Surrogate-model predictions

compound & symmetry & case & method & remark & donor ionization energy (0/+) [eV] \\
\hline
4H-silicon carbide & #186 & Cl–N defect pair (Cl_C–N_C) & ML-estimated HSE06 & shallow levels aren't counted & 0.84 \\